CsHgSb (space group I4/mmm, #139) | ML-r2SCAN and HSE06 | electronic dielectric constant 8
C<sub>6</sub>H<sub>8</sub>O<sub>6</sub>U (space group P-1, #2) | ML-HSE06 | electronic dielectric constant 2.7